Predictions of a model fitted to DFT for possibly hypothetical materials (not calculations):

Crystal, Space group, Case, Theory, Remark, Result
K2PdH4, No. 139, "neutral vacancy on the palladium sublattice (VPd), at the Pd-rich extreme", ML-r2SCAN meta-GGA, -, formation enthalpy 1.94 eV
ZrSc2Si4, No. 63, -, ML-r2SCAN meta-GGA, -, estimated Eg 0.00 eV
CaPd3Sn2, No. 62, (301) face, ML-r2SCAN meta-GGA, -, work function φ 3.93 eV
GeB2S4, No. 166, (0001) face, ML-r²SCAN+rVV10, -, VBM depth below vacuum 5.79 eV
AuGe, No. 194, (10-10) face, ML-RPBE, -, surface energy σ 0.34 J m⁻²
amorphous Si57La43 oxynitride with 27% N, -, -, ML-r²SCAN+rVV10, a learned potential made the glass, ΔEf -2.82 eV atom⁻¹
"a-SiScON (20.7 at.% Si, 19.9 at.% Sc, 35.6 at.% O and 23.8 at.% N)", -, -, ML-r2SCAN meta-GGA, a learned potential made the glass, formation energy E_f -2.48 eV atom⁻¹
NaLi3CdP2, R-3, -, ML-r²SCAN+rVV10, -, effective hole mass 0.69 m_0
"a-Ge-Se-Te-In (32 at.% Se, 21 at.% Te and 10 at.% In, balance Ge)", -, -, ML-r2SCAN meta-GGA, a learned potential made the glass, static dielectric constant 24.6
"F-43m CdS(110) on Imma Zn2SnO4(100) [spinel (110)], fit 2", -, -, ML-r²SCAN+rVV10 with HSE06 band edges, -, Ev(CdS) - Ev(Zn2SnO4) 0.82 eV
CuInGeSe4, No. 82, carbon-for-selenium substitution (CSe), ML-DD-RSH-CAM, further charges may be stable, (-/0) charge transition level above the VBM 1.55 eV
InAs0.1875P0.8125/Hg0.4375Mg0.5625S0.1875Se0.8125 on InP(001), -, -, ML-HSE06 with spin–orbit coupling, this method failed a lab check, Ev(InAs0.1875P0.8125) - Ev(Hg0.4375Mg0.5625S0.1875Se0.8125) 0.59 eV